ML estimates for real and hypothetical materials (not first-principles results).

C28H30N4O2S2 [P-1, No. 2] / ML-r²SCAN / phonon free energy at 600 K: 141 meV/atom
NbFe3Cd3Si2O14 [P321, No. 150] / ML-r2SCAN+U / phonon free energy at 600 K: -47 meV/atom
CaSi2O5 [Pbam, No. 55] / ML-r²SCAN / phonon free energy at 600 K: 23 meV/atom
VBaNaF6 [Pm, No. 6] / ML-r2SCAN+U / phonon free energy at 600 K: -109 meV/atom
Rb2SeBr6 [Fm-3m, No. 225] / ML-r2SCAN+rVV10 / phonon free energy at 600 K: -259 meV/atom
SrMgAg2Br3F3 [P-1] / ML-r2SCAN+rVV10 / phonon free energy at 600 K: -185 meV/atom
Ca8PbSn3O16 [P2/m] / ML-r²SCAN / phonon free energy at 600 K: -60 meV/atom
Sr4TeS3 [P2/c, No. 13] / ML-r²SCAN / phonon free energy at 600 K: -180 meV/atom
BaP [I41md, No. 109] / ML-r²SCAN / phonon free energy at 600 K: -192 meV/atom
Ga5Al3O12 [Ia-3d, No. 230] / ML-r²SCAN / phonon free energy at 600 K: -14 meV/atom
ZrInLiS4 [Imma, No. 74] / ML-r²SCAN / phonon free energy at 600 K: -128 meV/atom
Sr2AsCl [R-3m, No. 166] / ML-r2SCAN+rVV10 / phonon free energy at 600 K: -201 meV/atom